amorphous Si69Cu31 oxide; ML-r2SCAN meta-GGA (remark: a learned potential made the glass); DC dielectric constant 5.25
amorphous Zr42Ti30Ba28 oxide; ML-r2SCAN meta-GGA (remark: a learned potential made the glass); DC dielectric constant 18.9
amorphous 68.1Ta2O5·27.6TeO2·4.3Y2O3; ML-r2SCAN meta-GGA (remark: a learned potential made the glass); DC dielectric constant 19.2
amorphous Ge14As40Te46; ML-r2SCAN meta-GGA (remark: a learned potential made the glass); DC dielectric constant 20.7
amorphous Fe36B35H29 (2.895 g/cm3); ML-r2SCAN meta-GGA (remark: a learned potential made the glass); DC dielectric constant 14.2
amorphous Zr45Hf34Mg11La10 oxide; ML-r2SCAN meta-GGA (remark: a learned potential made the glass); DC dielectric constant 21.5
amorphous Si80C13H7 (2.420 g/cm3); ML-r2SCAN meta-GGA (remark: a learned potential made the glass); DC dielectric constant 17.4
amorphous In41Ga37Zn22 oxide; ML-r2SCAN meta-GGA (remark: a learned potential made the glass); DC dielectric constant 13.9
amorphous Zr0.54La0.46O0.848N0.614; ML-r2SCAN meta-GGA (remark: a learned potential made the glass); DC dielectric constant 27.6
amorphous Mg0.35Y0.3Hf0.28La0.07O0.843N0.415; ML-r2SCAN meta-GGA (remark: a learned potential made the glass); DC dielectric constant 19.0
amorphous Ta30As11Sb3Se56; ML-r2SCAN meta-GGA (remark: a learned potential made the glass); DC dielectric constant 17.0
amorphous Ca0.71Si0.29O1.037N0.169; ML-r2SCAN meta-GGA (remark: a learned potential made the glass); DC dielectric constant 12.3
amorphous 71GeO2·29SiO2; ML-r2SCAN meta-GGA (remark: a learned potential made the glass); DC dielectric constant 5.00
amorphous 83SrO-17Y2O3 (mol%); ML-r2SCAN meta-GGA (remark: a learned potential made the glass); DC dielectric constant 14.7
amorphous 31.6La2O3-40.8SiO2-27.6BaO (mol%); ML-r2SCAN meta-GGA (remark: a learned potential made the glass); DC dielectric constant 16.5
amorphous 75HfO2-19.4La2O3-5.6B2O3 (mol%); ML-r2SCAN meta-GGA (remark: a learned potential made the glass); DC dielectric constant 20.0